A fitted model's guesses for real and hypothetical materials (not first-principles results).

Formula & Symmetry & Method & Result \\
\hline
Ti$_2$GeGa$_3$ & Pmma & ML-r2SCAN, quasi-harmonic to first order & mean linear thermal expansion coefficient at 300 K from r2SCAN 12.3 ppm/K \\
Mn3Ir & Pm-3m & ML-r2SCAN & average linear thermal expansivity at T = 300 K 11.1 ppm/K \\
Pd$_2$InTe & P$\bar{6}$m2 & ML-r2SCAN & average linear thermal expansivity at T = 300 K 14.1 ppm/K \\
Hf$_2$GeSb$_3$ & P$\bar{4}$m2 & ML-r2SCAN, quasi-harmonic to first order & mean linear thermal expansion coefficient at 300 K from r2SCAN 10.8 ppm/K \\
Pt$_2$HfO$_6$ & Pmn2$_1$ & ML-r2SCAN, quasi-harmonic to first order & mean linear thermal expansion coefficient at 300 K from r2SCAN 3.5 ppm/K \\
SrSn$_{10}$Ir$_4$Pd$_2$Au$_2$ & P6/mmm & ML-r2SCAN, quasi-harmonic to first order & mean linear thermal expansion coefficient at 300 K from r2SCAN 11.2 ppm/K \\
ZrCuGe & I4/mmm & ML-r2SCAN, quasi-harmonic to first order & mean linear thermal expansion coefficient at 300 K from r2SCAN 10.3 ppm/K \\
GdLuO$_3$ & Pnma & ML-r2SCAN & average linear thermal expansivity at T = 300 K 7.9 ppm/K \\
Zn$_2$SeS & P$\bar{4}$m2 & ML-r2SCAN, quasi-harmonic to first order & mean linear thermal expansion coefficient at 300 K from r2SCAN 7.7 ppm/K \\
HfRh$_6$Ga$_5$ & Cmmm & ML-r2SCAN, quasi-harmonic to first order & mean linear thermal expansion coefficient at 300 K from r2SCAN 10.6 ppm/K \\
Zr$_2$Ir & I4/mmm & ML-r2SCAN & average linear thermal expansivity at T = 300 K 7.5 ppm/K \\
Ce3AlN & Pm-3m & ML-r2SCAN, quasi-harmonic to first order & mean linear thermal expansion coefficient at 300 K from r2SCAN 8.6 ppm/K \\